## InPt₂Y₂ (P4/mbm, No. 127)
ML-r2SCAN results
bulk modulus: 107 GPa

## iron platinum(102) slab (P4/mmm, No. 123)
ML-r2SCAN results
workfunction: 4.7 eV

## titanium (P6₃/mmc, No. 194), Ga at infinite dilution
ML-r2SCAN results
solution energy referenced to the solute's elemental chemical potential: -1.1 eV

## Pt₂Sc₅ (R-3m, No. 166)
ML-r2SCAN results
ΔE_f: -0.8 eV per atom

## tetragonal TaBO₄(110)/tetragonal AgInSe₂(110)
ML-r²SCAN+rVV10 with HSE06 band edges results
valence band lineup (TaBO₄ measured from AgInSe₂): -3.3 eV

## Ir(001) on a MgB₂(10−11) substrate
ML-r²SCAN+rVV10 results
remark: this method failed a lab check
interfacial work of separation: 4.7 J/m²

## tetragonal W₂B(001) on tetragonal ZnP₂(001)
ML-r²SCAN+rVV10 with HSE06 band edges results
remark: this method failed a lab check
n-type Schottky barrier: 0.9 eV

## Re(0001)/single-layer SnO contact
ML-r²SCAN+rVV10 with HSE06 band edges results
remark: this method failed a lab check
n-type Schottky barrier: 1.6 eV

## FePt9Sn2 (P4/mmm), (111) surface
ML-r2SCAN results
workfunction: 4.9 eV

## KGe₂BiH₈ (P2/m, No. 10)
ML-HSE06 results
estimated energy gap: 2.3 eV

## Fe3Ca on amorphous HfSiO4 with 7 O/nm² between them
ML-r2SCAN results
remark: a learned potential made the glass
unrelaxed W_sep: 2.0 J/m²

## GdRu2 (Fd-3m)
ML-r2SCAN results
bulk modulus: 163 GPa

## amorphous B₀.₄₆Al₀.₃₃Ti₀.₂₁O₁.₆₀₅
ML-r2SCAN results
remark: a learned potential made the glass
dielectric constant κ (static): 8

## Y₃SbP₄Se₁₂ (P2₁2₁2, No. 18), point defect S(Se), in the growth environment that most promotes this defect
ML-r²SCAN+rVV10 with HSE06 band edges results
remark: further charges may be stable
defect formation energy at mid-gap: 0.1 eV

## AlSr₂SiP (P2₁/m, No. 11), at 300 kelvin
ML-r²SCAN+rVV10 results
lattice thermal conductivity without isotope scattering: 3.1 W/mK

## Bi₄Sn₇Ba₄Sb₂ (Cmcm, No. 63)
ML-LDA results
G-modulus: 17 GPa

## sarabauite CaSb₁₀O₁₀S₆
ML-r2SCAN results
bulk modulus: 25 GPa

## CuAg₃Ge₂S₆(001) slab (P-1, No. 2)
ML-r²SCAN+rVV10 results
surface energy: 0.4 J/m²

## amorphous B₂Ta₉₈ (density 2.326 g/cm³)
ML-r²SCAN+rVV10 results
remark: a learned potential made the glass
formation energy per atom: 0.4 eV per atom

## AlₓGa₁₋ₓP (x = 0.0625)/AlₓGa₁₋ₓP (x = 0.3125) heterojunction, strained to Al₀.₄₃₇₅Ga₀.₅₆₂₅P (001)
ML-HSE06+SOC results
remark: this method failed a lab check
valence band lineup (Al₀.₀₆₂₅Ga₀.₉₃₇₅P measured from Al₀.₃₁₂₅Ga₀.₆₈₇₅P): 0.2 eV

## PbLuCuS3 (Cmcm)
ML-r2SCAN results
average linear thermal expansivity at T = 300 K: 17 ×10⁻⁶ K⁻¹

## tetragonal IrO₂(110)/cubic RuAl(110)
ML-r²SCAN+rVV10 results
remark: this method failed a lab check
interfacial work of separation: 3.3 J/m²

## LiNaSeF₆ (Fmmm, No. 69)
ML-HSE06 results
estimated energy gap: 6.1 eV

## Re(0001) on a LaOCl(001) substrate
ML-r²SCAN+rVV10 results
remark: this method failed a lab check
interfacial work of separation: 0.6 J/m²